Calculated results with some random noise added

{"compound": "3C-SiC", "system": "complex of an Al dopant on a Si site and an Al dopant on a Si site", "method": "approximate HSE06", "remark": "Al_Si(0) may not be converged", "binding energy E_b (isolated defects minus complex) for (Al_Si–Al_Si)⁻¹ formed from Al_Si⁻¹ + Al_Si⁰ [eV]": -0.07}
{"compound": "B1 MgO", "system": "complex of a B dopant on a Mg site and a Sc dopant on a Mg site", "method": "approximate HSE06", "remark": "B_Mg–Sc_Mg(-2) has rearranged away from the named sites", "double acceptor level (-1/-2) above E_v [eV]": 6.45}
{"compound": "polar orthorhombic HfO2", "space_group": "No. 29", "system": "interstitial Ar (Ar_i) diffusion, net charge 0", "method": "approximate HSE06", "E_m along [1 0 0] [eV]": 1.62}
{"compound": "wurtzite GaN", "system": "complex of a Ge dopant on a Ga site and a Sc dopant on a Ga site", "method": "approximate HSE06", "binding energy E_b (isolated defects minus complex) for neutral defects [eV]": 0.67}
{"compound": "alpha-Al2O3", "system": "complex of a Ge dopant on an Al site and a Ti dopant on an Al site", "method": "approximate HSE06", "double donor level (+2/+1) above E_v [eV]": 3.13}
{"compound": "HfZrO4", "space_group": "No. 7", "system": "complex of a F dopant on an O site and a Si dopant on a Hf site, modeled as an ordered alloy", "method": "approximate HSE06", "remark": "some electrons of F_O–Si_Hf(-5) may be the host's own; F_O–Si_Hf(-5) may not be converged; some electrons of Si_Hf(-2) may be the host's own", "binding energy E_b (isolated defects minus complex) for (F_O–Si_Hf)⁻⁵ formed from F_O⁻¹ + Si_Hf⁻² + 2 e⁻ [eV]": 0.91}
{"compound": "diamond cubic Si", "space_group": "Fd-3m", "system": "S on Si's site next to interstitial Ni", "method": "approximate HSE06", "remark": "S_Si–Ni_i(-1) has rearranged away from the named sites", "acceptor level (0/-1) below E_c [eV]": 0.44}
{"compound": "monoclinic ZrO2", "system": "complex of a Mg dopant on a Zr site and a N dopant on an O site", "method": "approximate HSE06", "binding energy E_b (isolated defects minus complex) for E_F at the CBM [eV]": -0.59}
{"compound": "diamond-cubic C", "space_group": "No. 227", "system": "interstitial As (As_i) diffusion, singly negative", "method": "approximate HSE06", "remark": "The program warned of excitonic_instability at the lowest form or on the highest hop, so an electronic state may not be the lowest; At the highest saddle the closed shell isn't the lowest electronic state; If the spin changes on the way, to 2 unpaired electrons, the barrier in r2SCAN could be as low as 7.31 eV; If the spin changes on the way, to 2 unpaired electrons, the barrier in HSE06 could be as low as 7.57 eV", "three-dimensional migration energy [eV]": 8.8}
{"compound": "rutile SnO2", "space_group": "No. 136", "system": "interstitial N (N_i) diffusion, singly positive, unpaired electrons: 2", "method": "approximate r²SCAN", "remark": "If the spin changes on the way, to 0 unpaired electrons, the barrier in r2SCAN could be as low as 1.06 eV; If the spin changes on the way, to 0 unpaired electrons, the barrier in HSE06 could be as low as 1.03 eV", "E_m along [1 -1 0] [eV]": 1.42}